Estimates for ideal, clean interfaces

| crystal | method | remark | work of separation (WoS) [J m⁻²] |
|---|---|---|---|
| NaLuS₂(0001) deposited on Nb₂O₅(001) | surrogate r2SCAN+rVV10 | - | 0.37 |
| LaLuO₃(001) deposited on BaSnO₃(110) | surrogate r2SCAN+rVV10 | - | 2.95 |
| CoGe(100) deposited on t-HfO₂(001) | surrogate r2SCAN+rVV10 | this method failed a lab check: work of separation | 0.84 |
| Ru(0001) deposited on BeTe(111)B | surrogate r2SCAN+rVV10 | this method failed a lab check: work of separation | 1.88 |